Predictions of a model fitted to DFT for known or invented materials (not first-principles results)

formula & space group & case & functional & remark & transition level above valence band (+1/0) [eV] \\
\hline
triclinic Mg$_{4}$ZrN$_{4}$ & P-1 & Nb-on-Zr substitution (Nb$_{\mathrm{Zr}}$) & ML-HSE06 & further charges may be stable & 2.41 \\
monoclinic YTaO$_{4}$ & P2/c & Cl-on-O substitution (Cl$_{\mathrm{O}}$) & ML-r2SCAN with HSE06 band edges & further charges may be stable & 4.64 \\